Predictions of a model fitted to DFT:

ML-HSE06 run on Y(OH)2Br in P21/m, (10-1) surface, from the bulk band edges finished: ionization potential (IP) = 7.06 eV